These calculated values have been blurred a little, so none is exact

{"compound": "monoclinic HfO2", "system": "1NN complex of one Zr atom in place of a host Hf atom with Sn occupying one Hf site", "method": "approximate HSE06", "location of ε(0/-2) above the valence band edge [eV]": 4.65}